{"compound": "amorphous Ga48Te52", "method": "ML-r2SCAN+D3", "remark": "a learned potential made the glass", "formation energy [eV per atom]": -0.3}
{"compound": "LaSbSiO6", "space_group": "P312", "method": "ML-r2SCAN", "shear modulus [GPa]": 70}